# Estimates from a network trained on simulations for possibly hypothetical materials (not first-principles results)

Compound; Symmetry; System; Method; Remark; Formation energy at the VBM for charge state -1 [eV]
Y3NbO7; R-3m; P on Y's site, in the growth that favours it most; ML-r²SCAN with HSE06 band edges; further charges may be stable; 6.3
beta-Al2Ca3N4; -; Li_Ca defect, at the defect's most favorable μ limit; ML-r²SCAN with HSE06 band edges; further charges may be stable; 2.4
Ca6SnO8 (calcium tin oxide); Fm-3m; H_i defect, at the defect's most favorable μ limit; ML-r²SCAN with HSE06 band edges; further charges may be stable; 6.0
RbYO2 (rubidium yttrium oxide); R-3m; Fe_Y defect, at the defect's most favorable μ limit; ML-r²SCAN with HSE06 band edges; further charges may be stable; 4.9
tantalum oxynitride (TaON); C2/m; W_Ta defect, at the defect's most favorable μ limit; ML-r²SCAN with HSE06 band edges; further charges may be stable; 4.6
Zn2WO4(TeO3); P21; Zn on Te's site, in the growth that favours it most; ML-r²SCAN with HSE06 band edges; further charges may be stable; 6.0
tin(IV) sulfide (SnS2); P21/c; Al_Sn defect, at the defect's most favorable μ limit; ML-r²SCAN+rVV10 with HSE06 band edges; further charges may be stable; 2.0
SrSn2F6; P-1; In on Sn's site, in the growth that favours it most; ML-r²SCAN+rVV10 with HSE06 band edges; further charges may be stable; 3.0